Estimated by a model fitted to DFT

cubic TaIr₃(100)/rock-salt PaN(100) by ML-predicted r2SCAN+rVV10 => work of separation 4.48 J/m²
orthorhombic ScSi(001)/fcc Ac(111) by ML-predicted r2SCAN+rVV10 => work of separation 1.8 J/m²
cubic ScS(100)/monoclinic HfS₃(001) by ML-predicted r2SCAN+rVV10 (remark: this method failed a lab check: work of separation) => work of separation 1.33 J/m²
tetragonal Ti₂N(111)/rhombohedral InSe(0001) by ML-predicted r2SCAN+rVV10 (remark: this method failed a lab check: work of separation) => work of separation 2.09 J/m²
fcc Co(111)/CrB-type TaB(010) by ML-predicted r2SCAN+rVV10 => work of separation 5.25 J/m²
hexagonal Zn(0001)/trigonal SiTe₂(011̄1) by ML-predicted r2SCAN+rVV10 => work of separation 0.54 J/m²
Fm-3m Ni(111) on I4/mcm Fe2B(001) by ML-predicted r2SCAN+rVV10 => work of separation 4.43 J/m²
Fm-3m Cu(100) on P4/nmm PbClF(001) by ML-predicted r2SCAN+rVV10 (remark: this method failed a lab check: work of separation) => work of separation 0.57 J/m²
tetragonal Zr₃Te(100)/tetragonal HfSiS(001) by ML-predicted r2SCAN+rVV10 => work of separation 1.61 J/m²
cubic V₃Si(111)/hexagonal Pm(0001) by ML-predicted r2SCAN+rVV10 => work of separation 3.33 J/m²
rutile IrO₂(110)/B2 HoRh(110) by ML-predicted r2SCAN+rVV10 => work of separation 3.97 J/m²
tetragonal AgGaS₂(103)/trigonal MgBe₂N₂(101̄1) by ML-predicted r2SCAN+rVV10 => work of separation 0.48 J/m²
β′-TaRu(110)/orthorhombic SiS₂(010) by ML-predicted r2SCAN+rVV10 (remark: this method failed a lab check: work of separation) => work of separation 2.27 J/m²
cubic Ta₃Al₂C(110)/cubic Rb₂O(110) by ML-predicted r2SCAN+rVV10 (remark: this method failed a lab check: work of separation) => work of separation 2.02 J/m²
cubic LaNi₂(111)/tetragonal HfO₂(100) by ML-predicted r2SCAN+rVV10 (remark: this method failed a lab check: work of separation) => work of separation 1.83 J/m²
orthorhombic Co₂Si(101)/fcc Pd(100) by ML-predicted r2SCAN+rVV10 => work of separation 4.3 J/m²